# A fitted model's guesses for materials that may not exist

We ran ML-r2SCAN + spin-orbit coupling on SrAl₂(P₂O₇)₂ (space group C2/c) and found that its valence spin splitting is 0.0 meV.

When C8H20ClCrNO3 (space group C2) is calculated with ML-r2SCAN + spin-orbit coupling, the valence spin splitting is 0.1 meV.

When trisodium phosphate (Na₃PO₄) (space group P-42₁c) is calculated with ML-r2SCAN + spin-orbit coupling, the valence spin splitting is 0.0 meV.

When LaAgO2 (space group P63/mmc) is calculated with ML-r2SCAN + spin-orbit coupling, the valence spin splitting is 0.0 meV.

We ran ML-r2SCAN + spin-orbit coupling on NRb₄Zn(RbVO₄)(Rb₂VO₄) (space group P2₁/c) and found that its valence spin splitting is 0.0 meV.

We ran ML-r2SCAN + spin-orbit coupling on tin selenohypodiphosphate (Sn₂P₂Se₆) (space group Pc) and found that its valence spin splitting is 31.4 meV.

We ran ML-r2SCAN + spin-orbit coupling on PbCrO(BO₃) (space group Pnma) and found that its valence spin splitting is 0.0 meV.

We ran ML-r2SCAN + spin-orbit coupling on CsKPb2As2 (space group P3m1) and found that its valence spin splitting is 80.6 meV.

We ran ML-r2SCAN + spin-orbit coupling on SrAs₂H₁₂PbBr₆N₂ (space group P-1) and found that its valence spin splitting is 0.0 meV.

When Ca₂SBr₂ (space group R-3m) is calculated with ML-r2SCAN + spin-orbit coupling, the valence spin splitting is 0.0 meV.

When Cd₂Hf₃S₈ (cadmium hafnium sulfide) (space group P4₃32) is calculated with ML-r2SCAN + spin-orbit coupling, the valence spin splitting is 0.0 meV.

When Ge₁₂H₁₃BrS₂ (space group C2) is calculated with ML-r2SCAN + spin-orbit coupling, the valence spin splitting is 9.3 meV.

When YAsOSe2 (space group P4/nmm) is calculated with ML-r2SCAN + spin-orbit coupling, the valence spin splitting is 0.0 meV.

We ran ML-r2SCAN + spin-orbit coupling on Cs2Pb2IBr5 (space group Amm2) and found that its valence spin splitting is 21.9 meV.

When Ac₂PH₃ (space group P-3m1) is calculated with ML-r2SCAN + spin-orbit coupling, the valence spin splitting is 0.0 meV.

When C₁₄H₁₀N₄S₆ (space group P2₁/c) is calculated with ML-r2SCAN + spin-orbit coupling, the valence spin splitting is 0.0 meV.